A fitted model's guesses for materials that may not exist (not first-principles results)

When an indium monoselenide (0001) (P-6m2)/LSO(10-1) (C2/c) stack is calculated with ML-r2SCAN+rVV10 with HSE06 band edges, the ΔEv (InSe relative to Lu₂SiO₅) is 2.33 eV.
When P-3m1 SnS2(0001) on Pm-3m BaSnO3(110) is calculated with ML-r2SCAN+rVV10 with HSE06 band edges, the ΔEv (SnS₂ relative to BaSnO₃) is 0.37 eV.
When a SrN₆(011) (Fddd)/tin dioxide (110) (P4₂/mnm) stack is calculated with ML-r2SCAN+rVV10 with HSE06 band edges, the ΔEv (SrN₆ relative to SnO₂) is 1.11 eV.
We ran ML-r2SCAN+rVV10 with HSE06 band edges on an Y₂MoO₆(100) (C2/c)/lead titanate (100) (Pm-3m) stack, lattice match 2 and found that its ΔEv (Y₂MoO₆ relative to PbTiO₃) is -0.44 eV.